{"formula": "Li2Al2O3S", "sg": "C2", "xc": "ML-r²SCAN+rVV10", "hole mass [m_e]": 3.3}
{"formula": "NaRuH2Cl8", "sg": "P-1", "xc": "ML-r²SCAN+rVV10", "hole mass [m_e]": 5.1}
{"formula": "KSr(NH2)3", "sg": "P21/c", "xc": "ML-DFT (r2SCAN)", "hole mass [m_e]": 3.08}
{"formula": "P11H18N6", "sg": "Cmme", "xc": "ML-r²SCAN+rVV10", "hole mass [m_e]": 3.7}